Estimated by a model fitted to DFT

estimated r2SCAN+rVV10 gives Sr(0001) (P63/mmc) on top of Mg4Ta2O9(0001) (P-3c1) (remark: this method failed a lab check: work of separation) an ideal work of separation (W_sep) of 0.86 J/m².
estimated r2SCAN+rVV10 gives MgBr2(0001) (P-3m1) on top of ZnTiO3(0001) (R-3) an ideal work of separation (W_sep) of 0.33 J/m².
estimated r2SCAN+rVV10 gives HoRh(111) (Pm-3m) on top of TiRu(111) (Pm-3m) an ideal work of separation (W_sep) of 4.05 J/m².
estimated r2SCAN+rVV10 predicts that P6/mmm ScB2(10-11) on P-43m Cu3TaS4(110) (remark: this method failed a lab check: work of separation) has an ideal work of separation (W_sep) of 1.53 J/m².
estimated r2SCAN+rVV10 gives Pm-3m TmIn3(111) on P4/mmm MnPt(101) an ideal work of separation (W_sep) of 2.55 J/m².
estimated r2SCAN+rVV10 gives YbIn(110) (Pm-3m) on top of LaMg3(111) (Fm-3m) an ideal work of separation (W_sep) of 1.81 J/m².
estimated r2SCAN+rVV10 predicts that TaB(010) (Cmcm) on top of Yb(111) (Fm-3m) has an ideal work of separation (W_sep) of 3.03 J/m².
estimated r2SCAN+rVV10 gives Rh(100) (Fm-3m) on top of LiCl(100) (Fm-3m) (remark: this method failed a lab check: work of separation) an ideal work of separation (W_sep) of 0.64 J/m².
estimated r2SCAN+rVV10 predicts that Yb(100) (Fm-3m) on top of Gd2BiO2(103) (I4/mmm) has an ideal work of separation (W_sep) of 1.27 J/m².
estimated r2SCAN+rVV10 predicts that AgAlTe2(101) (I-42d) on top of CaO2(001) (I4/mmm) has an ideal work of separation (W_sep) of 0.38 J/m².
estimated r2SCAN+rVV10 predicts that Ni2Ge(001) (Pnma) on top of HfB2(10-11) (P6/mmm) has an ideal work of separation (W_sep) of 4.25 J/m².
estimated r2SCAN+rVV10 predicts that Li3Sb(110) (Fm-3m) on top of BeSiN2(010) (Pna21) has an ideal work of separation (W_sep) of 1.28 J/m².